compound	theory	remark	estimated optical band gap E_g from the Tauc plot [eV]
amorphous Y2O3-doped In2O3 (8 mol% Y2O3)	ML-r2SCAN with HSE06's shift	a learned potential made the glass; this method failed a lab check	2.11
amorphous Ta48Ti36Mg11Nb5 oxide	ML-r2SCAN with HSE06's shift	a learned potential made the glass; this method failed a lab check	4.29
a-Ta2O5-HfO2-La2O3-Al2O3 (molar ratio 27.6:50.7:17.2:4.5)	ML-r2SCAN with HSE06's shift	a learned potential made the glass; this method failed a lab check	5.03
a-Si0.96Mg0.04O0.6N0.9	ML-r2SCAN with HSE06's shift	a learned potential made the glass; this method failed a lab check	4.98
a-ZrO2-GeO2-B2O3 (molar ratio 82.7:12.6:4.7)	ML-r2SCAN with HSE06's shift	a learned potential made the glass; this method failed a lab check	5.14
a-Sb54Ge22Te14Se10	ML-r2SCAN with HSE06's shift	a learned potential made the glass; this method failed a lab check	0.27
a-Zr0.37Hf0.37La0.26O0.97N0.6	ML-r2SCAN with HSE06's shift	a learned potential made the glass; this method failed a lab check	3.31
a-SiO2-Al2O3-HfO2 (molar ratio 76.3:15.6:8.1)	ML-r2SCAN with HSE06's shift	a learned potential made the glass; this method failed a lab check	6.44
amorphous Hf67As33 oxynitride with 14% N	ML-r2SCAN with HSE06's shift	a learned potential made the glass; this method failed a lab check	4.10
a-Hf0.74Al0.14Sc0.12O0.84N0.69	ML-r2SCAN with HSE06's shift	a learned potential made the glass; this method failed a lab check	3.42
amorphous Fe72Y22B6 oxide	ML-r2SCAN with HSE06's shift	a learned potential made the glass; this method failed a lab check	4.00
a-Ge44S36Si20	ML-r2SCAN with HSE06's shift	a learned potential made the glass; this method failed a lab check	0.94
amorphous Ta49Si23Hf22Cu6 oxide	ML-r2SCAN with HSE06's shift	a learned potential made the glass; this method failed a lab check	4.80
amorphous Hf67Nb15Ta13Bi5 oxide	ML-r2SCAN with HSE06's shift	a learned potential made the glass; this method failed a lab check	4.38
a-Si0.51Y0.49O1.05N0.47	ML-r2SCAN with HSE06's shift	a learned potential made the glass; this method failed a lab check	4.59
a-TiO2-SrO (molar ratio 65:35)	ML-r2SCAN with HSE06's shift	a learned potential made the glass; this method failed a lab check	4.40